Surrogate-model predictions

[ML-predicted r²SCAN] monoclinic ZrO2 [P21/c], diffusion of interstitial Se, net charge +6: migration barrier = 2.6 eV
[ML-predicted HSE] beta-Ga2O3 [C2/m], Ba on Ga's site next to N on O's site (remark: shallow levels aren't counted): transition level below conduction band (+1/0) = 2.25 eV
[estimated HSE] zircon (ZrSiO4), Ti–Cl complex (Ti_Zr–Cl_i): binding energy (positive if they attract) (Ti_Zr(-2) + Cl_i(-1) → Ti_Zr–Cl_i(-3)) = 0.08 eV
[ML-estimated r²SCAN] 3C-SiC [F-43m], migration of the Hf_Si–V_Si pair, net charge +4: migration barrier = 4.36 eV
[surrogate HSE] bulk 2H-WSe2 [P63/mmc], diffusion of interstitial Hf, doubly positive: migration barrier = 1.92 eV
[surrogate HSE] HfO2 [Pca21], Y–Ni complex (Y_Hf–Ni_i): binding energy (positive if they attract) (Y_Hf(-1) + Ni_i(-1) → Y_Hf–Ni_i(-2)) = 0.1 eV
[surrogate HSE] AlN, Mo–Sn complex (Mo_Al–Sn_Al) (remark: shallow levels aren't counted): transition level above valence band (+1/0) = 4 eV
[estimated HSE] antiferrodistortive SrTiO3, Ba–Mn complex (Ba_Ti–Mn_i) (remark: shallow levels aren't counted): transition level above valence band (+1/0) = 1.65 eV
[estimated r²SCAN] corundum Al2O3 [R-3c], diffusion of interstitial Y, singly positive: migration barrier = 2.51 eV
[ML-predicted r²SCAN] fluorite-type CoSi2 [Fm-3m], migration of the Na_Si–V_Si pair: migration barrier = 2.33 eV
[surrogate r²SCAN] Ge, diffusion of interstitial Ni, doubly positive: migration barrier = 0.43 eV
[ML-HSE] diamond cubic Si [Fd-3m], interstitial Mn next to interstitial Na (remark: shallow levels aren't counted): transition level above valence band (+1/0) = 1.06 eV
[estimated HSE] CaF2 [Fm-3m], C on F's site next to Na on Ca's site: binding energy (positive if they attract) (between neutral defects) = 4.48 eV
[ML-estimated HSE] beta-Si3N4 [P63/m], Al on Si's site next to interstitial vanadium (V, which isn't a vacancy) (remark: shallow levels aren't counted): transition level below conduction band (-1/-2) = 0.32 eV
[surrogate HSE] CuAu-type InGaAs2, Al–Hf complex (Al_Ga–Hf_Ga), an ordered alloy: binding energy (positive if they attract) (Fermi level at the valence band's top) = -0.02 eV
[ML-estimated HSE] HfZrO4 [Pc], Ag–Sr complex (Ag_Zr–Sr_Hf), an ordered alloy: binding energy (positive if they attract) (Ag_Zr(-1) + Sr_Hf(-2) → Ag_Zr–Sr_Hf(-3)) = 0.33 eV
[ML-estimated r²SCAN] bixbyite Y2O3 [Ia-3], diffusion of interstitial B, triply positive: migration barrier = 2 eV
[ML-HSE] anatase (TiO2), Si–O complex (Si_O–O_i): binding energy (positive if they attract) (Fermi level at mid-gap) = 0.84 eV
[estimated HSE] rhombohedral LaAlO3 [R-3c], B–O complex (B_La–O_Al): binding energy (positive if they attract) (Fermi level at mid-gap) = 1.03 eV
[ML-predicted HSE] GaN, S–Ti complex (S_N–Ti_Ga): binding energy (positive if they attract) (S_N(+1) + Ti_Ga(0) → S_N–Ti_Ga(+1)) = 0.29 eV
[ML-estimated HSE] zinc-blende SiGe, Lu–O complex (Lu_Si–O_i), an ordered alloy: binding energy (positive if they attract) (Fermi level at the conduction band's bottom) = 0.41 eV
[ML-predicted HSE] zinc-blende ZnTe, K replacing Zn paired with N replacing Te: binding energy (positive if they attract) (Fermi level at the valence band's top) = 1.13 eV
[ML-predicted r²SCAN] zircon-type HfSiO4 [I41/amd], diffusion of interstitial Ag, singly negative: migration barrier = 0.24 eV
[surrogate HSE] InGaZnO4 [P2/m], Al–Be complex (Al_In–Be_Zn), an ordered alloy (remark: shallow levels aren't counted): transition level above valence band (+1/0) = 0.39 eV